Approximate values from a learned model for materials that may not exist (not first-principles results).

a stack with a mixed oxide of boron (50%) and calcium (50%) between amorphous SiO2 and amorphous HfO2 was studied in ML-r2SCAN (remark: a learned potential made the glass; this method failed a lab check; the HfO2 is largely crystalline), where its Vt shift equals -0.60 V.
Within an ML model of a dielectric-dependent hybrid with spin–orbit coupling, the Sr0.5Ca0.5Zr0.75Hf0.25O3/NaTaO3 heterojunction, pseudomorphic on BiScO3(001) (remark: this method failed a lab check) is found to have a barrier height for holes going from Sr0.5Ca0.5Zr0.75Hf0.25O3 to NaTaO3 of -0.4 eV.
the Ca2TeO5 (100) surface [C2/c] (from the bulk band edges) was studied in ML-r2SCAN, where its E_vac − E_VBM equals 5.3 eV.
SrSn2N2 [R-3m] was studied in ML-HSE06, where its optical permittivity ε_opt equals 8.